Neural-network predictions for possibly hypothetical materials (not simulated directly)

According to ML-DD-r2SCANH with spin-orbit coupling, CdCaTe2 (space group P21) has an Eg^dir − Eg (DD-r2SCANH) of 0.016 eV.